Approximate values from a learned model for materials that may not exist (not calculations)

At the ML-HSE06 level, the (100) surface of Ti3Al6NiO17 (C2/c) (from the bulk band edges) shows an IP of 8.7 eV.
At the ML-r2SCAN level, the (011) surface of BaSiO3 (P-1) (from the bulk band edges) shows an IP of 5.4 eV.
According to ML-HSE06, the AgAuS(111) surface (Fddd) (from the bulk band edges) has an IP of 5.9 eV.
At the ML-HSE06 level, the BaSrYCrO5(100) surface (P2_1/c) (from the bulk band edges) shows an IP of 4.3 eV.
According to ML-r2SCAN, the Ba2InSbSe5(110) surface (Cmc2_1) (from the bulk band edges) has an IP of 4.7 eV.
At the ML-r2SCAN level, the barium aluminosilicate(100) surface (C2/c) (from the bulk band edges) shows an IP of 7.3 eV.
According to ML-r²SCAN+rVV10, the C2H10Sc2Ge4N2O12(-111) surface (P-1) (from the bulk band edges) has an IP of 7.4 eV.
According to ML-HSE06, the RbTmCdTe3(011) surface (Cmcm) (from the bulk band edges) (remark: 4f levels left out) has an IP of 5.1 eV.
According to ML-HSE06, the AgIn2AsTe2(116) surface (I-4m2) (from the bulk band edges) has an IP of 5.3 eV.
According to ML-r2SCAN, the Ra2LuPaO6(111) surface (Fm-3m) (from the bulk band edges) has an IP of 3.6 eV.
According to ML-r2SCAN, the barium cuprate(10-11) surface (P6_3/mmc) (from the bulk band edges) has an IP of 3.1 eV.
According to ML-r2SCAN, the MgGa2C2(001) surface (Cmce) (from the bulk band edges) has an IP of 4.2 eV.
According to ML-HSE06, the (02-21) face of potassium hexafluoroiridate(V) (R-3) (from the bulk band edges) has an IP of 8.7 eV.
At the ML-HSE06 level, the Li2SeO4·H2O(100) surface (P2_1) (from the bulk band edges) shows an IP of 8.5 eV.
At the ML-HSE06 level, the (111) surface of BaTl2CuO5 (Pnma) (from the bulk band edges) shows an IP of 5.7 eV.
According to ML-r²SCAN+rVV10, the CsTlSiS3(010) surface (C2/m) (from the bulk band edges) has an IP of 5.0 eV.